Properties predicted by machine learning.

When C18H12N2NiS2 (space group P21/c) is calculated with ML-HSE06, the predicted bandgap is 2.76 eV.
We ran ML-r2SCAN+rVV10 with HSE06 band edges on a TiC(100) contact on CrCl3(0001) (remark: this method failed a lab check) and found that its Schottky barrier Φn is 0.69 eV.
We ran ML-HSE06+D3 on CdMg3S4 (space group P-43m) and found that its predicted bandgap is 3.83 eV.
When Ag3Pd2 (space group P4/mmm) is calculated with ML-r2SCAN, the shear modulus is 39.5 GPa.
We ran ML-r2SCAN on Mn3Pt15Zr2(0001) (space group R-3m) and found that its surface energy σ is 1.52 J/m².
When a dilute Ru impurity in wolfram is calculated with ML-r2SCAN, the solution enthalpy referenced to the pure solute element is 0.86 eV.
When amorphous Ga5Se43S52 is calculated with ML-r2SCAN+rVV10 (remark: a learned potential made the glass), the per-atom formation energy is 0.03 eV atom⁻¹.
When the interface of β-(AlxGa1−x)2O3 (x = 0.125) with β-Al0.75In0.5Ga0.75O3, strained to β-Al1.5Ga0.5O3 (001) is calculated with an ML model of a dielectric-dependent hybrid + SOC (remark: this method failed a lab check), the VBO (β-Al0.25Ga1.75O3 − β-Al0.75In0.5Ga0.75O3) is -0.23 eV.
We ran ML-r2SCAN+rVV10 with HSE06 band edges on the ZnTe(110)/RbTbSe2(10-14) interface (remark: 4f levels left out) and found that its VBO (ZnTe − RbTbSe2) is 0.50 eV.
We ran ML-r2SCAN on a-CaO-SiO2-MgO (molar ratio 41:39:20) (remark: a learned potential made the glass) and found that its DC dielectric constant is 9.3.
When a dilute Ba impurity in aluminium is calculated with ML-r2SCAN, the solution enthalpy referenced to the pure solute element is 3.25 eV.
We ran ML-r2SCAN+rVV10 on AsBa2Li2P (space group P-6m2) and found that its shear modulus is 28.2 GPa.
When Ca3N6Si2Sr2 (space group C2/c) is calculated with ML-r2SCAN (remark: without LO-TO splitting), the maximum zone-center phonon frequency (no LO-TO splitting) is 893 cm⁻¹.
When K3MoN3 (space group Cc) is calculated with ML-r2SCAN, the εs is 10.2.
When the AlGaAs2(001)–NiSi2 interface is calculated with ML-r2SCAN, the areal energy density of the interface is 0.86 J/m².
When sodium zinc diphosphate (space group P42/mnm) is calculated with ML-r2SCAN (remark: without LO-TO splitting), the maximum zone-center phonon frequency (no LO-TO splitting) is 1228 cm⁻¹.
We ran ML-r2SCAN+rVV10 on Ba3Ge2Te6 (space group I4/mmm) and found that its bare plasma frequency ωpl is 2.98 eV.
When BiHgS4Sb (space group C2/m) is calculated with ML-r2SCAN, the εs is 45.0.
We ran ML-r2SCAN+rVV10 on Na4HgP2 (space group P-1) and found that its effective mass of holes is 1.47 m0.
We ran ML-HSE06 on the V(Se) defect in KNbSe3 (space group P21/c) (remark: further charges may be stable) and found that its acceptor ionization energy (0/1-) is 0.96 eV.
We ran ML-HSE06 on the V(O) defect in C8H20NiO8 (space group P-1) (remark: further charges may be stable) and found that its ε(1+/0) − Ev is 1.34 eV.
When CaBeSi2S6 (space group P4/nbm) is calculated with ML-r2SCAN and r2SCAN+rVV10, the high-frequency dielectric constant ε∞ is 4.77.
When the GaSb/a-Si0.7Ga0.3O1.85 interface is calculated with ML-r2SCAN with hybrid band edges (remark: a learned potential made the glass; this method failed a lab check), the CBO (Si0.7Ga0.3O1.85 − GaSb) is 2.53 eV.
When Nb6Rh2Ti(010) (space group C2/m) is calculated with ML-r2SCAN, the WF is 4.29 eV.
When a-Te59Si29Ge12 is calculated with ML-r2SCAN+rVV10 (remark: a learned potential made the glass), the elastic modulus (E) is 20.5 GPa.
When F7LiMnRa (space group P21/c) is calculated with ML-r2SCAN+U, the incompressibility is 44.5 GPa.
We ran ML-r2SCAN on Ag13Al27La3Pt3Zn2 (space group P3m1) and found that its enthalpy of formation is -0.37 eV atom⁻¹.
When a-Zr0.83Hf0.17O1.22N0.52 is calculated with ML-r2SCAN with HSE06's shift (remark: a learned potential made the glass; this method failed a lab check), the predicted Tauc optical gap is 3.38 eV.
We ran ML-r2SCAN on Ir3La2PtSi4 (space group P-4m2) and found that its shear modulus is 64 GPa.
When TiAl(101) bonded to BaF2(111) (fluorite structure) is calculated with ML-r2SCAN+rVV10 with HSE06 band edges, the Schottky barrier Φn is 2.25 eV.
We ran an ML model of the study of adsorption in HSE06+D4 (starting from r2SCAN's structures) on CrSi2Zr2(131) (space group C2/m) and found that its energy of adsorption of hydrogen from D4-corrected HSE06 is -1.21 eV.
We ran ML-HSE06 + SOC on Si0.21875Ge0.78125/Si0.71875Ge0.28125 on Si0.5Ge0.5(001) (remark: this method failed a lab check) and found that its VBO (Si0.21875Ge0.78125 − Si0.71875Ge0.28125) is 0.43 eV.